A fitted model's guesses for materials that may not exist (not first-principles results)

ML-r2SCAN+rVV10 predicts that Zn3As2S2 (I41/amd) has an estimated band gap of 0.18 eV. an ML model of a dielectric-dependent hybrid+SOC gives the β-Al$_{0.75}$In$_{0.25}$GaO$_{3}$/β-(Al$_{0.25}$Ga$_{0.75}$)$_{2}$O$_{3}$ heterojunction on a (001) β-Al$_{0.75}$In$_{0.5}$Ga$_{0.75}$O$_{3}$ substrate (remark: this method failed a lab check) a hole barrier from the first layer into the second of -0.07 eV. ML-r2SCAN+rVV10 gives P4/nmm LaCuOS(001) on P63mc PbI2(0001) [4H polytype] (remark: this method failed a lab check) a work of separation of 0.44 J/m². ML-r2SCAN+rVV10 with HSE06 band edges predicts that the F-43m BAs(110)/F-43m ZnTe(100) heterojunction, lattice match 2 has a valence offset (film less substrate) of 0.30 eV. ML-r²SCAN predicts that Tm$_{2}$Pd$_{2}$O$_{7}$ (Fd-3m) (temperature: 300) has a mean lattice thermal conductivity with one isotope of each element at 300 K by the Boltzmann equation in r2SCAN of 11.5 W/(m K). ML-HSE06 gives NaLiCdBr$_{4}$ (P4mm) an estimated band gap of 3.88 eV. ML-r2SCAN+rVV10 gives Rb2RuBr2Cl4 (I4/mmm) a hole mass of 2.97 m_e. ML-r2SCAN+U predicts that LiNi$_{3}$GaO$_{5}$(010) surface (Cm) has an ionization potential of 5.20 eV. ML-r²SCAN gives LaNiPt$_{3}$P (Pmmm) a formation energy of -0.92 eV/atom. ML-r2SCAN+rVV10 gives Sr$_{3}$Mg$_{2}$Cu$_{2}$Sb$_{4}$ (P-3m1) (at 300 K) an isotopically pure lattice thermal conductivity of 3.8 W/(m K). ML-r²SCAN predicts that Mg$_{3}$Rh$_{2}$Ni$_{4}$ (C2/m) has a plasma frequency of 3.51 eV. ML-r²SCAN gives MgZn$_{2}$CdSi$_{2}$P$_{8}$ (I-4) an electron effective mass of 0.56 m_e.